Machine-learning estimates, not calculations

Crystal, Functional, Remark, Work of separation [J m-2]
Rh2P (110) (Fm-3m) grown on Pt5Se4 (001) (P2_1/c), ML-estimated r2SCAN+rVV10, -, 1.85
Be (0001)/ReB2 (11−20) stack, ML-estimated r2SCAN+rVV10, "this method has passed no lab check, and failed one on pairs that react", 4.33